Estimates for ideal, clean interfaces

With ML-predicted r2SCAN+rVV10, we obtain for ScAl3 (111) (Pm-3m) with a V3Sn (100) (Pm-3n) overlayer a work of interfacial separation of 2.84 J/m2.

With ML-predicted r2SCAN+rVV10, we obtain for MgNb2O6 (010) (Pbcn) with a ScPt3 (111) (Pm-3m) overlayer (remark: this method failed a lab check: work of separation) a work of interfacial separation of 1.68 J/m2.

Calculations on Th2N2Te (101) (I4/mmm) with a Zr2Se (100) (Pnnm) overlayer with ML-predicted r2SCAN+rVV10 (remark: this method failed a lab check: work of separation) yield a work of interfacial separation of 0.78 J/m2.

Calculations on SrAl4O7 (110) (C2/c) with a Cu (110) (Fm-3m) overlayer with ML-predicted r2SCAN+rVV10 (remark: this method failed a lab check: work of separation) yield a work of interfacial separation of 1.45 J/m2.

Calculations on ErSb (100) (Fm-3m) with a Ti8C5 (01-12) (R-3m) overlayer with ML-predicted r2SCAN+rVV10 yield a work of interfacial separation of 2.28 J/m2.

Calculations on Hf3Si2 (110) (P4/mbm) with an Ag (100) (Fm-3m) overlayer with ML-predicted r2SCAN+rVV10 yield a work of interfacial separation of 3.15 J/m2.

Calculations on CuI (110) (F-43m) with a WSi2 (101) (I4/mmm) overlayer with ML-predicted r2SCAN+rVV10 (remark: this method failed a lab check: work of separation) yield a work of interfacial separation of 0.95 J/m2.

With ML-predicted r2SCAN+rVV10, we obtain for LaRu2 (111) (Fd-3m) with a Dy (10-10) (P63/mmc) overlayer a work of interfacial separation of 2.74 J/m2.

With ML-predicted r2SCAN+rVV10, we obtain for BaSnO3 (100) (Pm-3m) with a ZrB2 (10-11) (P6/mmm) overlayer (remark: this method failed a lab check: work of separation) a work of interfacial separation of 2.38 J/m2.

With ML-predicted r2SCAN+rVV10, we obtain for MgTe2 (100) (Pa-3) with an Ag2BaSnS4 (001) (I222) overlayer a work of interfacial separation of 0.78 J/m2.

Calculations on Ta (110)/rhenium trioxide-structured ReO3 (110) with ML-predicted r2SCAN+rVV10 (remark: this method has passed no lab check, and failed one on pairs that react) yield a work of separation (WoS) of 3.65 J/m2.

Calculations on RbF (100) (Fm-3m) with a NbRh3 (100) (Pm-3m) overlayer with ML-predicted r2SCAN+rVV10 (remark: this method failed a lab check: work of separation) yield a work of interfacial separation of 0.95 J/m2.

With ML-predicted r2SCAN+rVV10, we obtain for Nb2O5 (100) (C2/c) with a Ca2Si (001) (Pnma) overlayer a work of interfacial separation of 1.3 J/m2.

With ML-predicted r2SCAN+rVV10, we obtain for NbN (100) (Fm-3m) with a TaB (001) (Cmcm) overlayer a work of interfacial separation of 3.78 J/m2.

With ML-predicted r2SCAN+rVV10, we obtain for Mo3Si (111) (Pm-3n) with a ZrGe (001) (Pnma) overlayer a work of interfacial separation of 3.53 J/m2.

With ML-predicted r2SCAN+rVV10, we obtain for Li (100) (Im-3m) with an Al (111) (Fm-3m) overlayer a work of interfacial separation of 1.29 J/m2.